A fitted model's guesses for possibly hypothetical materials.

Calculations on Ge9WSe6O6 in C2/m with ML-r2SCAN+rVV10 yield a V/N of 20.3 A^3/atom.

With ML-r2SCAN+rVV10, we obtain for Tb2BaO2 in I4/mmm a 13 component of the elastic stiffness tensor in Voigt notation of 17 GPa.

Calculations on GaInBeO2Se2 in C2 with ML-r2SCAN+rVV10 and r2SCAN yield a largest squared electromechanical coupling coefficient for thickness vibration of 1.50 %.

Calculations on Ca7Zr(BO3)6 in R-3 with ML-r²SCAN yield a phonon band centre of 486 cm-1.

With ML-r2SCAN+rVV10, we obtain for LuGaSe3 in Cmc21 a hole eff. mass (c direction) of 1.16 m_0.

Calculations on Ba5K2Cs2O7 in P21 with ML-r2SCAN+rVV10 shifted to the HSE06 gap yield a predicted optical absorption onset relative to Eg of 0.421 eV.

With ML-r2SCAN with spin–orbit coupling, we obtain for cesium hexafluoroscandate in P21/c an electronic band gap at the r2SCAN+SOC level of 7.27 eV.

With ML-r²SCAN, we obtain for LaRh3In4 in P4/mmm a reflectivity at 650 nm of 56.1 %.

Calculations on MoInO4Cl in P4/nmm with ML-HSE yield a sub-bandgap reflectance of 0.084.

Calculations on Zn2PtCa8 in C2/m with ML-r²SCAN yield a ρλ product along the least favorable axis of 27.5 ×10⁻¹⁶ Ω m².

With ML-r2SCAN+rVV10 shifted to the HSE06 gap, we obtain for SrSnBr4 in C2/m a photovoltaic efficiency limit of a 0.5 μm film from direct optical transitions of 1.2 %.

With ML-r²SCAN, we obtain for Al2ZnCo2Ni4Au6 in P3m1 a formation energy per atom including spin-orbit coupling of -0.15 eV per atom.